formula, symmetry, case, method, remark, result
KAs(010)/SrY2O4(100) interface, -, -, ML-r2SCAN+rVV10 with HSE06 band edges, -, valence band offset (KAs relative to SrY2O4) 2.91 eV
monoclinic Y2IrMnSi, C2/m, -, ML-r²SCAN, -, bulk modulus B_0 100 GPa
CuAu(101) on a ScN(001) (rock salt structure) substrate, -, -, ML-r2SCAN+rVV10 with HSE06 band edges, -, Φ_Bn 0.00 eV
cubic BaAgAsS3, P213, "native sulfur interstitial (S_i), in the growth that favours it most", ML-r2SCAN+rVV10 with HSE06 band edges, further charges may be stable, formation energy with the Fermi level at midgap 0.79 eV
monoclinic Zn7S4O17, Cm, -, ML-r²SCAN, without LO-TO splitting, maximum zone-center phonon frequency (no LO-TO splitting) 1177 cm⁻¹
P-3m1 Ag2F(10-10) on I4/mmm Sr2TiO4(001), -, -, ML-r2SCAN+rVV10 with HSE06 band edges, this method failed a lab check, Φ_Bn 1.78 eV
monolayer ZrSe2 in contact with Ag(100), -, -, ML-r2SCAN+rVV10 with HSE06 band edges, this method failed a lab check, Φ_Bn 0.23 eV
orthorhombic LaGa2N3, Cmc21, -, ML-r²SCAN, -, G 61 GPa